{"formula": "W(110) bonded to PdSi(011)", "xc": "ML-r2SCAN+rVV10", "remark": "this method failed a lab check", "work of separation (WoS) [J m-2]": 3.88}